Machine-learning estimates, not calculations

{"formula": "P6/mmm SrAg₅(0001) on an Im3̄m Fe(110) substrate", "xc": "ML-predicted r2SCAN+rVV10", "work of separation [J/m²]": 2.53}
{"formula": "I41/amd YVO4(110) on P63mc ZnO(10-10)", "xc": "ML-predicted r2SCAN+rVV10", "work of separation [J/m²]": 0.93}